| Compound | Symmetry | Case | Method | Remark | Result |
|---|---|---|---|---|---|
| a-Zr–Hf–Si–O–N (23.1 at.% Zr, 8.1 at.% Hf, 7.3 at.% Si, 30.8 at.% O and 30.8 at.% N) | - | - | ML-r2SCAN with HSE06's shift | a learned potential made the glass; this method failed a lab check | estimated optical band gap (Tauc) 3.25 eV |
| NbNi6As | Pm-3m, cubic | - | ML-DFT-r2SCAN | - | estimated bandgap energy 0.00 eV |
| a-Si–B–Zr–O (17.6 at.% Si, 11.3 at.% B, 6.3 at.% Zr and 64.8 at.% O) | - | - | ML-DFT-r2SCAN | a learned potential made the glass | zero-frequency dielectric constant 5.49 |
| a-Ta–Si–Y–O (26.5 at.% Ta, 1.5 at.% Si, 1.2 at.% Y and 70.9 at.% O) | - | - | ML-r2SCAN+rVV10 | a learned potential made the glass | energy of formation ΔEf -3.06 eV/atom |
| GaGeSe | R-3m | - | ML-G0W0 with spin-orbit coupling | - | estimated bandgap energy 1.12 eV |
| Ga0.9375In0.0625As/In0.8125Al0.1875As0.375P0.625 on InP(110) | - | - | ML-HSE06 with spin–orbit coupling | this method failed a lab check | CBO (second layer relative to the first layer) 0.38 eV |
| CsNa2P11 | P21, monoclinic | - | ML-DFT-r2SCAN | - | static relative permittivity 8.7 |
| a-Si–Ti–Al–O (16.1 at.% Si, 12.3 at.% Ti, 5.8 at.% Al and 65.7 at.% O) | - | - | ML-DFT-HSE06 | a learned potential made the glass | estimated electronic gap counting tail states 4.42 eV |
| a-Zn–Ge–W–Sn–O (11.6 at.% Zn, 9.9 at.% Ge, 9.2 at.% W, 3.4 at.% Sn and 65.9 at.% O) | - | - | ML-r2SCAN with HSE06's shift | a learned potential made the glass; this method failed a lab check | estimated optical band gap (Tauc) 4.14 eV |
| Hf4CuSi4 on GaSb(001) | - | - | ML-DFT-r2SCAN | - | γ_int 0.89 J/m² |
| CsSiNH4F14 | P1, triclinic | - | ML-DFT-HSE06 | - | estimated bandgap energy 6.82 eV |
| TaNbO5 | P21/c, monoclinic | W_Ta | ML-DFT-HSE06 | further charges may be stable | (-1/0) defect level above the top of the valence band 3.84 eV |
| Li6Y2ZrAu3 | P-3m1, trigonal | - | ML-r2SCAN+rVV10 | - | estimated bandgap energy 0.00 eV |
| Ta4NbW(111) surface | P4/mmm, tetragonal | - | ML-DFT-r2SCAN | - | WF 4.32 eV |
| ScZrInB3 | P-3m1, trigonal | neutral V_Sc, μ_Sc at the Sc-rich limit | ML-DFT-r2SCAN | - | formation energy E_f 4.16 eV |
| Ba8AuBi5 | I-4 | - | ML-r2SCAN+rVV10 | - | mh* 1.38 m₀ |